Rough figures, taken from calculations and perturbed at random.

For P41212 Ti5Si4(100) on C2/c Y2SiO5(10-1) (remark: this method failed a lab check: a barrier's change between two metals on one substrate), the hole injection barrier at the approximate r²SCAN+rVV10 with HSE06 band edges level of theory is 5.07 eV.
For reference, the approximate HSE06 E_CBM - E(+2/+1) for the Al_Hf–Si_Hf pair in m-hafnium dioxide (remark: the host may rearrange around Al_Hf–Si_Hf(+1); the host may rearrange around Al_Hf–Si_Hf(+2)) is 5.79 eV.
For a system consisting of the Y_La–O_i pair in hexagonal lanthanum(III) oxide (P-3m1), the approximate PBE0 binding energy of the complex ((Y_La–O_i) (q = 0) from Y_La (q = 0) + O_i (q = 0), energy released on pairing) is about 0.0 eV.
Approximate r2SCAN | O (interstitial) at the boundary between the Si0.5Ge0.5 layer and the underlying Ge(001) (sheet concentration of 1.55×10¹⁴ atoms/cm²) (remark: the alloy is an ordered stand-in) | change in the band discontinuities (Si0.5Ge0.5 minus germanium) | 0.1 eV
The approximate r²SCAN+rVV10 data give the W_sep for Cu(111) on Mo2C(101) (ζ-Fe2N structure) as about 2.62 J/m².
When the Sc_Hf–H_i pair in hafnium zirconate (Pc, ordered alloy) is treated with approximate PBE0, the E(0/-2) - E_VBM is 4.51 eV.
Note that the approximate r2SCAN energy change on moving the impurity from bulk silicon to the interface for B substituting for Si at the interface between GaP and the Si(001) substrate (sheet concentration of 0.84×10¹⁴ atoms/cm²) is about -0.26 eV.
As for an interfacial Tl_Ge or Tl_Si defect in the Si0.75Ge0.25/Si(001) heterostructure (sheet concentration of 1.69×10¹⁴ atoms/cm²) (remark: the alloy is an ordered stand-in), the dopant energy at the interface relative to that in bulk Si0.75Ge0.25 with approximate r2SCAN comes out at about -0.01 eV.
For P63/mmc ZrNi3(0001) on P-3m1 HfTe2(0001), approximate r²SCAN+rVV10 gives the W_sep as about 1.23 J/m².
In this work, the energy change on moving the impurity from the interior of GaAs to the interior of Al0.5Ga0.5As for O in place of As at the interface of Al0.5Ga0.5As on GaAs(001) (1.56×10¹⁴ per cm²) at the approximate HSE06 level is -1.1 eV.
With approximate r2SCAN, the migration barrier in all three dimensions for Ag migration by the interstitial mechanism in ZnTe (F-43m, zinc-blende, charge +1) is about 0.31 eV.
Result for Cl on O's site next to Cu on Zn's site in wurtzite ZnO (P63mc), approximate HSE06 level, binding energy of the complex (neutral defects, energy released on pairing): about 0.43 eV.
For As- or P-site Sb at the In0.5Ga0.5P-on-GaAs(001) interface (sheet concentration of 1.56×10¹⁴ atoms/cm²), the dopant energy at the interface relative to that in bulk GaAs at the approximate HSE06 level of theory is about 0.0 eV.
The approximate HSE06 result for the E_CBM - E(-1/-3) of the v_S–v_S pair in 2H-molybdenum(IV) sulfide (remark: v_S–v_S(-3) has its parts in two layers) is 0.4 eV.
